AlMoO3 (C2/c)
functional: ML-r2SCAN
average linear thermal expansivity at room temperature: 2.9 10⁻⁶/K